Calculated results with some random noise added

β-Si₃N₄, pair made of Si on the N site and a substitutional Al impurity at the Si site by approximate hybrid DFT (HSE06) => transition level ε(2+/0) measured from the VBM 2.3 eV
zincblende GaAs, pair made of a Ga vacancy defect and a substitutional Be impurity at the Ga site by approximate hybrid DFT (HSE06) (remark: Be_Ga–v_Ga can rearrange into a lower defect) => transition level ε(2−/3−) measured from the VBM 0.47 eV
diamond cubic Si [Fd-3m], Zn on Si's site next to Zn on Si's site by approximate hybrid DFT (HSE06) => binding energy for Zn_{Si}[0] + Zn_{Si}[+] -> (Zn_{Si}–Zn_{Si})[+] (energy released on pairing) 1.43 eV
zincblende AlAs, pair made of the H interstitial and a substitutional C impurity at the As site by approximate hybrid DFT (HSE06) => binding energy for EF at midgap (energy released on pairing) 1.28 eV
tetragonal SrTiO₃, As diffusing interstitially, q=+3 by approximate DFT (r2SCAN) (remark: At the highest saddle the closed shell isn't the lowest electronic state) => migration energy (Em) for three-dimensional transport 1.85 eV
HfO₂ [Pca2₁, No. 29], pair made of a Hf vacancy defect and a substitutional Ti impurity at the Hf site by approximate hybrid DFT (HSE06) (remark: Ti_Hf–v_Hf(+2) can rearrange into a lower defect; the host may rearrange around Ti_Hf–v_Hf(+2); Ti_Hf–v_Hf can rearrange into a lower defect; the host may rearrange around Ti_Hf(+2); v_Hf(0) can rearrange into a lower defect; the host may rearrange around v_Hf(0); v_Hf can rearrange into a lower defect) => binding energy for Ti_{Hf}[2+] + Vac_{Hf}[0] -> (Ti_{Hf}–Vac_{Hf})[2+] (energy released on pairing) 0.78 eV
CuAu-I ordered InGaAs2 [P-4m2], Be on Ga's site next to Sn on In's site, an ordered alloy by approximate hybrid DFT (HSE06) (remark: Be_Ga–Sn_In(0) can rearrange into a lower defect) => binding energy for EF at the VBM (energy released on pairing) -0.16 eV
monoclinic Ga₂O₃, pair made of an O vacancy defect and a substitutional S impurity at the O site by approximate hybrid DFT (HSE06) => binding energy for EF at the CBM (energy released on pairing) 0.22 eV
alpha-GaN, pair made of a substitutional Be impurity at the Ga site and a substitutional As impurity at the N site by approximate hybrid DFT (HSE06) (remark: As_N–Be_Ga can rearrange into a lower defect) => transition level ε(2+/+) measured from the VBM 0.03 eV
ordered crystalline InGaZnO₄, Mn diffusing interstitially, q=+3, unpaired electrons: 4 by approximate DFT (r2SCAN) (remark: In r2SCAN a form with the displaced host atom further from the guest, or the host further rearranged, lies up to 0.1 eV below the lowest compact form) => migration barrier Em in the [0 1 0] direction 1.5 eV
tungstenite (WS₂) [P6₃/mmc, No. 194], pair made of a W vacancy defect and a substitutional Mo impurity at the W site by approximate hybrid DFT (HSE06) => transition level ε(0/−) measured from the VBM -0.28 eV
bixbyite In2O3 [Ia-3], Mo on In's site next to interstitial F by approximate hybrid DFT (HSE06) (remark: F_i can rearrange into a lower defect) => binding energy for Mo_{In}[+] + Fᵢ[−] -> (Mo_{In}–Fᵢ)[0] (energy released on pairing) 0.65 eV
SiO2 [P3221], Pt migration by the interstitial mechanism, α-quartz, charge 0 by approximate DFT (r2SCAN) => migration barrier Em in the [0 0 1] direction 0.62 eV
monoclinic ZrO₂ [P2₁/c, No. 14], pair made of a substitutional Y impurity at the Zr site and a substitutional Mg impurity at the Zr site by approximate hybrid DFT (HSE06) => transition level ε(0/−) measured from the VBM 1.57 eV
tetragonal SnO, W diffusing interstitially, q=+2, unpaired electrons: 2 by approximate hybrid DFT (HSE06) (remark: The search reached its limit of time before it had tried every likely hop, so a lower path is likelier than usual; r2SCAN's barrier changed by +0.36 eV from the smaller supercell to the larger, so it may not be converged in the cell's size; If the spin changes on the way, to 0 unpaired electrons, the barrier in r2SCAN could be as low as 2.15 eV; If the spin changes on the way, to 0 unpaired electrons, the barrier in HSE06 could be as low as 2.08 eV) => migration barrier within the (0 0 1) plane 2.46 eV
alpha-Al₂O₃ [R3̄c, No. 167], pair made of an O vacancy defect and a substitutional Mg impurity at the Al site by approximate hybrid DFT (HSE06) => transition level ε(+/0) measured from the VBM 3.53 eV